Surrogate-model predictions for materials that may not exist (not first-principles results):

When trigonal CaCu$_2$Ga$_2$Mg in P-3m1 is calculated with ML-r²SCAN, the shear modulus of elasticity is 40.9 GPa.
We ran ML-r²SCAN on hexagonal CaMnOS in P6$_3$mc (at 300 K) and found that its k$_L$ (no isotope scattering) is 6.6 W m-1 K-1.
When the La_Rh + Rh_La antisite pair in trigonal Er$_3$La$_2$O$_9$Rh in P-3m1 (charge: 0) is calculated with ML-r²SCAN, the formation energy of a close antisite pair is 3.37 eV.
We ran ML-r²SCAN on cubic AuMnZn$_2$ in Fm-3m and found that its electron-phonon resistivity at 300 K is 10.2 μΩ cm.
We ran ML-r2SCAN+D4 on tetragonal potassium tetraoxotechnetate(VII) in I4$_1$/a and found that its formation enthalpy is -1.86 eV/atom.
We ran ML-r²SCAN on monoclinic CuS$_2$Tm in C2/m and found that its optical dielectric constant calculated with r2SCAN is 7.24.
When the monoclinic CuF$_6$Zr (010) surface in P2/c (from the bulk band edges) is calculated with ML-r2SCAN+rVV10, the ionization potential (IP) is 8.13 eV.
We ran ML-HSE06 + spin-orbit coupling on the Al$_{0.9375}$Ga$_{0.0625}$As/In$_{0.0625}$Al$_{0.9375}$As$_{0.9375}$Sb$_{0.0625}$ heterojunction on InAs$_{0.0625}$P$_{0.9375}$(110) (remark: this method failed a lab check) and found that its valence band discontinuity ΔE$_v$ (positive if higher in Al$_{0.9375}$Ga$_{0.0625}$As) is -0.08 eV.
When amorphous magnesium silicon oxynitride (Si/(Mg+Si) = 0.37, N/(N+O) = 0.17) is calculated with an ML model of a learned potential, the density is 2.82 g/cm³.
We ran ML-r²SCAN on amorphous Ta78Te22 oxide (remark: a learned potential made the glass) and found that its ε$_s$ is 19.8.
We ran ML-r2SCAN+rVV10 with HSE06 band edges on 2H-AgAlO$_2$(11-20) with a fcc Ag(110) overlayer (remark: this method failed a lab check) and found that its n-SBH is 1.00 eV.
When the Pd_Hf + Hf_Pd antisite pair in orthorhombic GeHfPd in Pnma (charge: 0) is calculated with ML-r²SCAN, the formation energy of a close antisite pair is 2.75 eV.
When the interface between Nb$_{0.8}$Ca$_{0.2}$O$_{2.2}$ and SiGe$_3$ is calculated with ML-r2SCAN with hybrid band edges (remark: a learned potential made the glass; this method failed a lab check), the conduction band offset (Nb$_{0.8}$Ca$_{0.2}$O$_{2.2}$ relative to SiGe$_3$) is 0.97 eV.
When monoclinic Br$_3$I$_9$Mn$_2$Tc$_2$ in P2/c is calculated with ML-r2SCAN+U+rVV10, the effective mass of a hole (m*$_h$) is 2.89 m_0.
We ran ML-r2SCAN with HSE06's shift on amorphous silicon zirconium hafnium oxynitride (Zr/(Si+Zr+Hf) = 0.36, Hf/(Si+Zr+Hf) = 0.18, N/(N+O) = 0.49) (remark: a learned potential made the glass; this method failed a lab check) and found that its estimated Tauc gap is 3.56 eV.
When a-In$_{0.44}$Sn$_{0.38}$Si$_{0.18}$O$_{1.78}$ is calculated with ML-r2SCAN+rVV10 (remark: a learned potential made the glass), the E$_{form}$ is -1.98 eV/atom.
We ran ML-r²SCAN on the monoclinic Li$_6$Mn$_2$N$_2$OSe (010) surface in Pc and found that its ionization potential (IP) is 2.70 eV.
We ran ML-r2SCAN+rVV10 on monolayer PtSe2 on VSe2 and found that its energy per unit area to separate the interface into unrelaxed slabs is 0.30 J/m^2.
When Cr on Cu's site in CuNb3O8 in P21/c (in the growth that favours it most) is calculated with ML-r2SCAN with HSE06 band edges (remark: further charges may be stable), the formation energy (E$_F$ = E$_g$/2) is 1.43 eV.
When the tetragonal Nd$_4$PbTe$_3$ (105) surface in I4/mmm is calculated with ML-RPBE, the E$_{ads}$(N) from RPBE is 0.11 eV.
When a-Se$_{0.59}$Ge$_{0.18}$S$_{0.15}$Ga$_{0.08}$ is calculated with ML-r2SCAN+D3 (remark: a learned potential made the glass), the E$_{form}$ is -0.20 eV/atom.
When LiInSnP2S in Pca21 is calculated with ML-r2SCAN+rVV10, quasi-harmonic to first order, the r²SCAN orientation-averaged coefficient of linear thermal expansion at room temperature is 7.6 ppm/K.
When SrHfO3/La0.5Bi0.5ScO3 on NaNbO3(001) is calculated with an ML model of a dielectric-dependent hybrid + spin-orbit coupling (remark: this method failed a lab check), the valence band discontinuity ΔE$_v$ (positive if higher in SrHfO$_3$) is -1.32 eV.
When orthorhombic B$_6$Be$_2$Y in Immm is calculated with ML-r²SCAN, the bulk modulus B is 186 GPa.
When monoclinic CaGeMg$_{15}$O$_{32}$Si$_7$ in Cm is calculated with ML-r2SCAN0, the formation enthalpy is -3.02 eV/atom.
When Pr on Cd's site in CdAl2GeAs4 in I-42m is calculated with ML-r2SCAN+rVV10 with HSE06 band edges (remark: further charges may be stable; 4f levels left out), the transition level ε(+1/0) measured from the VBM is 1.53 eV.
We ran ML-r2SCAN+rVV10 with HSE06 band edges on the tetragonal ZnGeAs$_2$(110)/InSe(0001) [P-6m2] heterojunction and found that its valence band discontinuity ΔE$_v$ (positive if higher in ZnGeAs$_2$) is 0.55 eV.
We ran ML-r²SCAN on the Nb$_3$Pt/InAlP$_2$(001) contact and found that its interfacial energy γ is 0.31 J/m^2.
When the (3-1-21) surface of Y3PdC in R3 is calculated with ML-r²SCAN, the WF is 2.97 eV.
We ran ML-r²SCAN on the tetragonal Cu$_4$MnWZr (001) surface in P4/nmm and found that its surface formation energy is 1.87 J/m^2.
We ran ML-r2SCAN+rVV10 on a-Mg$_{0.51}$B$_{0.31}$Ge$_{0.18}$O$_{1.33}$ (remark: a learned potential made the glass) and found that its Young's modulus of elasticity is 93 GPa.
When Ag and Y on each other's sites in Y7Ti4Co15Ag7Ir3 in P31m (charge: 0) is calculated with ML-r²SCAN, the formation energy of a close antisite pair is 0.70 eV.